Approximate values from a learned model for known or invented materials:

1. TiMnAlBi2Pd14 (space group #123): ML-DFT-r2SCAN plasma frequency 2.66 eV
2. Ba3HfF10 (space group #63), S_{F} defect: ML-DFT-HSE06 (remark: further charges may be stable) transition level above valence band (+1/0) 3.72 eV